Surrogate-model predictions

monoclinic HfO2, Fe interstitial and one Cu atom in an interstitial position side by side | estimated HSE06 | binding energy for Cu_i(+2) + Fe_i(+2) → Cu_i–Fe_i(+4): -0.58 eV
wurtzite GaN, Te_N substitution beside fluorine substituting for nitrogen | ML-HSE06 | binding energy for all-neutral constituents: 1 eV